crystal & symmetry & case & theory & ionization energy [eV] \\
\hline
Mg$_2$Be$_9$ZnAsN$_7$ & P$\bar{4}$, no. 81 & (1 3 0) slab, from the bulk band edges & ML-DFT (r2SCAN) & 4.2 \\
HgHfO3 & R-3c & (11-26) surface, from the bulk band edges & ML-hybrid DFT (HSE06) & 7.1 \\
SrMg$_2$Sb$_2$ & P$\bar{3}$m1, no. 164 & (10$\bar{1}$0) slab, from the bulk band edges & ML-r²SCAN+rVV10 & 3.2 \\
KGaTi$_3$O$_8$ & P2/m, no. 10 & (0 0 1) slab, from the bulk band edges & ML-DFT (r2SCAN) & 5.7 \\
Al2SeO6 & Pnnm & (100) surface, from the bulk band edges & ML-DFT (r2SCAN) & 8.6 \\
As2O5 & Pmmn & (011) surface, from the bulk band edges & ML-hybrid DFT (HSE06) & 10.0 \\
Ca$_2$Al$_2$Te$_2$S$_3$ & Amm2, no. 38 & (0 1 0) slab, from the bulk band edges & ML-DFT (r2SCAN) & 5.4 \\
Zr$_2$Ti$_4$Nb$_3$TlO$_{20}$ & Immm, no. 71 & (1 0 5) slab, from the bulk band edges & ML-hybrid DFT (HSE06) & 7.8 \\
Sr$_3$Ti$_2$O$_7$ & Fmm2, no. 42 & (1 0 0) slab, from the bulk band edges & ML-DFT (r2SCAN) & 4.1 \\
zircon-type NbBO$_4$ & - & (1 0 1) slab, from the bulk band edges & ML-hybrid DFT (HSE06) & 8.0 \\
LiLa$_2$RuO$_6$ & P2$_1$/c, no. 14 & (1 1 1) slab, from the bulk band edges & ML-DFT (r2SCAN) & 5.7 \\
Cu$_2$HgGeS$_4$ & Pmn2$_1$, no. 31 & (2 3 0) slab, from the bulk band edges & ML-hybrid DFT (HSE06) & 5.7 \\
NpH8C14O6 & C2/m & (10-1) surface, from the bulk band edges & ML-r²SCAN+rVV10 & 6.4 \\
Ni(OH)Br & Pnma, no. 62 & (1 0 0) slab, from the bulk band edges & ML-hybrid DFT (HSE06) & 7.0 \\
MgCeN$_2$ & R$\bar{3}$m, no. 166 & (01$\bar{1}$2) slab, from the bulk band edges & ML-DFT (r2SCAN) & 3.7 \\
CdSiP$_2$ & Pna2$_1$, no. 33 & (1 0 0) slab, from the bulk band edges & ML-hybrid DFT (HSE06) & 5.8 \\
SrTe$_2$O$_5$ & C2/c, no. 15 & (1 1 0) slab, from the bulk band edges & ML-DFT (r2SCAN) & 5.8 \\
Ca$_3$Si$_2$As$_4$ & P2$_1$/c, no. 14 & (0 1 0) slab, from the bulk band edges & ML-r²SCAN+rVV10 & 4.5 \\
RbPbVCl6 & P312 & (11-22) surface, from the bulk band edges & ML-hybrid DFT (HSE06) & 7.0 \\
Ba$_2$TeO$_5$ & C2/c, no. 15 & (1 0 0) slab, from the bulk band edges & ML-DFT (r2SCAN) & 4.3 \\
MoO3 & P21/c & (001) surface, from the bulk band edges & ML-hybrid DFT (HSE06) & 9.0 \\
Hg(NO$_3$)$_2$ & P$\bar{3}$, no. 147 & (10$\bar{1}$4) slab, from the bulk band edges & ML-hybrid DFT (HSE06) & 8.6 \\
MgAl$_2$GeN$_4$ & I$\bar{4}$2m, no. 121 & (1 0 1) slab, from the bulk band edges & ML-DFT (r2SCAN) & 5.7 \\
BeAl2SiAs4 & I-42m & (102) surface, from the bulk band edges & ML-hybrid DFT (HSE06) & 5.7 \\